Output of a DFT surrogate for possibly hypothetical materials (not calculations)

[ML-RPBE] tetragonal AlZn20Ga8Ru3Pt24 (No. 82), (100)-oriented surface: E_ad of O using RPBE = 0.46 eV
[ML-r2SCAN] W (Pm-3n), dilute As solute: enthalpy of dissolution of the solute from its elemental form = 1.48 eV
[ML-r2SCAN] monoclinic SrZn4P3 (No. 6), (001)-oriented surface: E_surf = 0.59 J m⁻²
[ML-r2SCAN with HSE06 band edges] Ge(111) with a ScPt overlayer (remark: this method failed a lab check): φ_Bn = 0.35 eV
[ML-r2SCAN] PtAg4Cd (P4/mmm): formation energy from the elements = -0.06 eV/atom
[ML-r2SCAN] orthorhombic CRhCu2 (No. 71), Cu_Rh + Rh_Cu antisite pair, charge: 0: close anti-site pair energy = 0.62 eV
[ML-r2SCAN with HSE06 band edges] tetragonal GeS2 (No. 122), P_{S} (remark: further charges may be stable): trap level E_t − E_v (0/-) = 1.91 eV
[an ML model of the study of adsorption in HSE06+D4 (starting from r2SCAN's structures)] Ti3O (R-3c), (01-12) surface: H adsorption energy (HSE06+D4) = -1.41 eV